{"compound": "NiAl (110) contact to ML PdS₂", "method": "ML-r2SCAN+rVV10", "unrelaxed work of adhesion [J m-2]": 1.73}
{"compound": "Cu₃Au (111) contact to ML BiOI", "method": "ML-r2SCAN+rVV10", "unrelaxed work of adhesion [J m-2]": 0.47}
{"compound": "Ni (111) contact to ML MoTe₂", "method": "ML-r2SCAN+rVV10", "unrelaxed work of adhesion [J m-2]": 1.37}
{"compound": "monolayer ZrS3 on Pt(100)", "method": "ML-r2SCAN+rVV10", "unrelaxed work of adhesion [J m-2]": 2.35}
{"compound": "monolayer BiOCl on TiC(100)", "method": "ML-r2SCAN+rVV10", "unrelaxed work of adhesion [J m-2]": 0.33}
{"compound": "Pt₃Sn (111) contact to ML ZrSe₂", "method": "ML-r2SCAN+rVV10", "unrelaxed work of adhesion [J m-2]": 0.99}
{"compound": "Cu (100) contact to ML HfS₂", "method": "ML-r2SCAN+rVV10", "unrelaxed work of adhesion [J m-2]": 1.08}
{"compound": "Os (101̄0) contact to ML SnSe", "method": "ML-r2SCAN+rVV10", "unrelaxed work of adhesion [J m-2]": 3.29}
{"compound": "ZrC (100) contact to ML GeS", "method": "ML-r2SCAN+rVV10", "unrelaxed work of adhesion [J m-2]": 1.03}
{"compound": "Au (111) contact to ML HfS₂", "method": "ML-r2SCAN+rVV10", "unrelaxed work of adhesion [J m-2]": 0.53}
{"compound": "Co (101̄0) contact to ML PtS₂", "method": "ML-r2SCAN+rVV10", "unrelaxed work of adhesion [J m-2]": 2.06}
{"compound": "monolayer α-In2Se3 (tetrahedral In down) on Cu(100)", "method": "ML-r2SCAN+rVV10", "unrelaxed work of adhesion [J m-2]": 0.85}
{"compound": "monolayer Bi2Te3 on Td-MoTe2", "method": "ML-r2SCAN+rVV10", "unrelaxed work of adhesion [J m-2]": 0.25}
{"compound": "ZrSiTe contact to ML ZrSe₂", "method": "ML-r2SCAN+rVV10", "unrelaxed work of adhesion [J m-2]": 0.27}
{"compound": "Zn (0001) contact to ML HfS₂", "method": "ML-r2SCAN+rVV10", "unrelaxed work of adhesion [J m-2]": 0.47}
{"compound": "Hf (0001) contact to ML GaSe", "method": "ML-r2SCAN+rVV10", "unrelaxed work of adhesion [J m-2]": 4.26}
{"compound": "monolayer α-In2Se3 (octahedral In down) on Rh(110)", "method": "ML-r2SCAN+rVV10", "unrelaxed work of adhesion [J m-2]": 2.68}
{"compound": "Cu₃Au (111) contact to ML SnS₂", "method": "ML-r2SCAN+rVV10", "unrelaxed work of adhesion [J m-2]": 1.33}
{"compound": "monolayer SnS on TiTe2", "method": "ML-r2SCAN+rVV10", "unrelaxed work of adhesion [J m-2]": 0.33}
{"compound": "As (011̄2) contact to ML GaS", "method": "ML-r2SCAN+rVV10", "unrelaxed work of adhesion [J m-2]": 0.29}
{"compound": "monolayer PtSe2 on Zn(0001)", "method": "ML-r2SCAN+rVV10", "unrelaxed work of adhesion [J m-2]": 0.57}
{"compound": "CuZn (110) contact to ML BiOBr", "method": "ML-r2SCAN+rVV10", "unrelaxed work of adhesion [J m-2]": 0.31}
{"compound": "monolayer HfSe2 on Pt(111)", "method": "ML-r2SCAN+rVV10", "unrelaxed work of adhesion [J m-2]": 1.07}
{"compound": "Re (101̄0) contact to ML MoTe₂", "method": "ML-r2SCAN+rVV10", "unrelaxed work of adhesion [J m-2]": 1.61}